Estimates for ideal, clean interfaces

We ran surrogate r2SCAN+rVV10 on YCu5 (11-21) on a Fe3C (110) substrate and found that its interfacial work of separation is 3.3 J m⁻². When Ba2SnO4 (001) on a KTbS2 (10-14) substrate is calculated with surrogate r2SCAN+rVV10, the interfacial work of separation is 1 J m⁻². We ran surrogate r2SCAN+rVV10 on HfTe3 (001) on a WTe2 (001) substrate and found that its interfacial work of separation is 0.3 J m⁻². We ran surrogate r2SCAN+rVV10 on C2/m TaSb2(10-1) on Pm-3m PrCd(111) and found that its interfacial work of separation is 2 J m⁻².